Calculated results with some random noise added

1. crystalline InGaZnO4, with Ga and Zn ordered in rows, Mg on Zn's site next to a vacancy of In: approximate HSE06 (remark: Mg_Zn–v_In(-3) can rearrange into a lower defect; Mg_Zn–v_In can rearrange into a lower defect) binding energy for E_F pinned at the conduction band's bottom 0.12 eV
2. silicon, Bi on the Si site next to Ga in place of one Si atom: approximate HSE06 pair binding energy at total charge 0 0.9 eV
3. α-quartz SiO2 (P3221), N_O-Sn_Si pair: approximate HSE06 binding energy of the pair in charge state -1 0.37 eV
4. hexagonal La2O3 (P-3m1), V_La vacancy beside Y in place of one La atom: approximate HSE06 binding energy of the pair in charge state -3 -0.45 eV
5. germanium, Al on the Ge sublattice adjacent to the F_i defect: approximate HSE06 complex binding energy with E_F at the conduction band's bottom 0.24 eV
6. monoclinic HfO2, Ca occupying one Hf site in the first coordination shell of F occupying one O site: approximate HSE06 (remark: the host may rearrange around Ca_Hf(0)) binding energy of the neutral pair 4.63 eV
7. wurtzite AlN (P63mc), C on the N sublattice immediately neighbouring a single Li atom replacing Al: approximate HSE06 (remark: C_N–Li_Al can rearrange into a lower defect) binding energy (positive if they attract) (between neutral defects) 1.23 eV
8. wurtzite GaN (P63mc), As in place of one N atom next to a H interstitial: approximate HSE06 binding energy at E_F = the valence band's top -0.2 eV
9. Hf0.5Zr0.5O2 in hafnia's polar orthorhombic form, with Hf and Zr in alternate (001) planes, substitutional Ga on the Hf sublattice next to Si replacing a Hf atom: approximate HSE06 (remark: some electrons of Ga_Hf–Si_Hf(-3) may be the host's own; some electrons of Si_Hf(-2) may be the host's own) energy gain upon Ga_Hf(-1) + Si_Hf(-2) → Ga_Hf–Si_Hf(-3) 0.25 eV
10. 4H-SiC, Ge-on-Si substitution and a single P atom replacing C side by side: approximate HSE06 binding energy (positive if they attract) (Ge_Si(0) + P_C(+1) → Ge_Si–P_C(+1)) -0.16 eV
11. zinc-blende GaAs (F-43m), B_Ga-In_Ga complex: approximate HSE06 binding energy of the 0 complex -0.05 eV
12. zircon, ZrSiO4, nearest-neighbor pair of a vacant O site and F at an O site: approximate HSE06 binding energy for E_F pinned at mid-gap 0.46 eV
13. monoclinic ZrO2, Sc substituting for Zr beside N on the O site: approximate HSE06 (remark: N_O–Sc_Zr(+4) may not be converged; the host may rearrange around Sc_Zr(+1)) binding energy (positive if they attract) (Fermi level at the host's own trapped hole's level) 0.69 eV
14. HfSiO4 (I41/amd), complex of an empty Si lattice site and a single P atom replacing Si at nearest-neighbour separation: approximate HSE06 (remark: P_Si–v_Si can rearrange into a lower defect; v_Si(0) can rearrange into a lower defect; v_Si can rearrange into a lower defect) binding energy (positive if they attract) (between neutral defects) 4.77 eV
15. alpha-SnO (P4/nmm), N-on-O substitution next to the Ga_Sn substitutional defect: approximate HSE06 complex binding energy for total charge 0 0.46 eV
16. bulk hexagonal BN, substitutional Be on the B site as a nearest neighbour of Be substituting for B: approximate HSE06 binding energy of the neutral pair 0.66 eV